In place of calculations or measurements, all entries below give a machine-learned model's estimate of what the named method would yield. Some random noise has been added.

For the segregation energy per atom (most stable interface position minus a position inside the semiconductor) for the amorphous Dy2O3/SiGe(001) heterointerface hosting one Ru atom in an interstitial position (remark: an idealized interface; a learned potential made the glass), the surrogate r2SCAN value is -0.6 eV.
Surrogate r2SCAN puts the interfacial segregation energy for C49-TiSi2 (C49) on SiGe(110) with a single Na interstitial at the interface (remark: an idealized interface) at -1.6 eV.
The surrogate r2SCAN functional places the best-site segregation energy (interface minus semiconductor interior) for interstitial Hf at the Si(001) face beneath a layer of WSi2 (remark: an idealized interface) at about -3.2 eV.
The surrogate r2SCAN functional places the segregation energy (minimum dopant energy over interface sites minus its energy within the semiconductor) for the Fe interstitial at the Cd/SiGe(110) interface (remark: an idealized interface) at -1.3 eV.
The value we adopt for the surrogate r2SCAN dopant segregation energy of a single F interstitial sitting between the YC2 film and the Si(110) surface (remark: an idealized interface) is -2.3 eV.
Q: What is the surrogate r2SCAN interface segregation energy (lowest-energy interface site minus semiconductor bulk site) for interstitial Sc sitting between the Rh2Si film and the SiGe(001) surface (remark: an idealized interface)? A: -2.84 eV.
According to surrogate r2SCAN, the interface segregation energy (referenced to the dopant inside the semiconductor, negative if the best interface site attracts it) for the amorphous Sc0.9Al0.1O1.5/Si(001) interface with C at an interstitial site (remark: an idealized interface; a learned potential made the glass) equals about -1.3 eV.
Surrogate r2SCAN puts the dopant segregation energy (best interface site relative to the semiconductor interior, negative if the interface is preferred) for interstitial Cr at the SiGe(001) face beneath a layer of Ag (remark: an idealized interface) at -0.5 eV.
The surrogate r2SCAN number for the best-site segregation energy of the Na interstitial at the junction of Ti3Ir (relaxed from COD 1537950) and Si(110) (remark: an idealized interface) is -0.9 eV.
The value we adopt for the surrogate r2SCAN bulk-to-interface transfer energy (dopant energy at the best interface site minus that in the semiconductor) of one Zn atom in an interstitial position in the interfacial region of amorphous TiZrO4/Ge(001) (remark: an idealized interface; a learned potential made the glass) is -2.20 eV.
With surrogate r2SCAN, the bulk-to-interface segregation energy for Cu at an interstitial site in the interfacial region of amorphous HfTiO4/Si(001) (remark: an idealized interface; a learned potential made the glass) is -0.1 eV.
In this work, the segregation energy (energy change on moving the dopant from inside the semiconductor to its most stable interface site) for the Zn_Si substitutional defect at the buried interface of Hf3Si2-covered Si(001) (remark: an idealized interface) at the surrogate r2SCAN level is -2.1 eV.
